Li2CaAg (space group Fm-3m); ML-r2SCAN; E_form -0.11 eV per atom
Al2ScSe4 (space group #166); ML-r2SCAN+rVV10; E_form -1.22 eV per atom
IrPd2O6 (space group P-31m); ML-r2SCAN; E_form -0.55 eV per atom
HfGaLiSiN4 (space group #194); ML-r2SCAN; E_form -1.10 eV per atom